Surrogate-model predictions.

## SiO2(001) (P41212)/monoclinic Y2SiO5(10-1) junction
ML-r2SCAN+rVV10 results
minimum interfacial distance: 1.62 Å

## P63/mmc Pt2B(0001) on Fm-3m Li2Te(111)
ML-r2SCAN+rVV10 results
minimum interfacial distance: 2.61 Å

## P63/mmc CuS(0001) on Fm-3m NaF(100)
ML-r2SCAN+rVV10 results
minimum interfacial distance: 2.33 Å

## cubic PtAs2(100)/tetragonal TaAs(101) junction
ML-r2SCAN+rVV10 results
minimum interfacial distance: 2.42 Å

## cubic Bi2Sn2O7(110)/trigonal HfS2(0001) junction
ML-r2SCAN+rVV10 results
minimum interfacial distance: 3.00 Å

## cubic Ag3PO4(110)/rhombohedral ScAlCO(10-11) junction
ML-r2SCAN+rVV10 results
minimum interfacial distance: 1.84 Å

## Cmcm Zr3AlN(001) on Pnnm FeP2(010)
ML-r2SCAN+rVV10 results
minimum interfacial distance: 2.40 Å

## monoclinic Ir4Si5(001)/tetragonal CdZnTe2(112) [zincblende (110)] junction
ML-r2SCAN+rVV10 results
minimum interfacial distance: 2.49 Å

## cubic Ar(100)/tetragonal CuInS2(101) junction
ML-r2SCAN+rVV10 results
minimum interfacial distance: 3.52 Å

## cubic YSb(100)/tetragonal La2BiO2(103) junction, lattice match 2
ML-r2SCAN+rVV10 results
minimum interfacial distance: 2.20 Å

## P4/nmm ThOSe(001) on F-43m CdSe(110)
ML-r2SCAN+rVV10 results
minimum interfacial distance: 2.90 Å

## monoclinic TiO(20-1)/orthorhombic Rb2P3(111) junction
ML-r2SCAN+rVV10 results
minimum interfacial distance: 2.44 Å

## cubic Ta(100)/monoclinic ZnAs2(100) junction
ML-r2SCAN+rVV10 results
minimum interfacial distance: 2.58 Å

## hexagonal Os(0001)/cubic PbSe(111) junction
ML-r2SCAN+rVV10 results
minimum interfacial distance: 2.59 Å

## Fd-3m HfMo2(110) on I4/mmm Sr4As2O(001), fit 2
ML-r2SCAN+rVV10 results
minimum interfacial distance: 2.66 Å

## Cmcm CaPtO3(010) on Im-3m Ta(110)
ML-r2SCAN+rVV10 results
minimum interfacial distance: 1.96 Å

## Pm-3m RbAu(110) on Fm-3m MgO(100)
ML-r2SCAN+rVV10 results
minimum interfacial distance: 2.98 Å

## cubic BaO(100)/tetragonal ZrSiS(001) junction
ML-r2SCAN+rVV10 results
minimum interfacial distance: 3.41 Å

## trigonal MgO2H2(0001)/orthorhombic MoO3(100) junction, lattice match 2
ML-r2SCAN+rVV10 results
minimum interfacial distance: 2.10 Å

## tetragonal NbIr(100)/hexagonal AlN(0001)A junction
ML-r2SCAN+rVV10 results
minimum interfacial distance: 2.07 Å

## Pm-3m HoHg(110) on Pm-3m SrTiO3(100)
ML-r2SCAN+rVV10 results
minimum interfacial distance: 2.25 Å

## Fm-3m NiSi2(111) on F-43m GaSb(100)
ML-r2SCAN+rVV10 results
minimum interfacial distance: 2.44 Å

## monoclinic ZnV2O6(10-1)/tetragonal ZrH2(101) junction
ML-r2SCAN+rVV10 results
minimum interfacial distance: 1.96 Å

## tetragonal Ca4As2O(001)/monoclinic As2Te3(201) junction
ML-r2SCAN+rVV10 results
minimum interfacial distance: 2.85 Å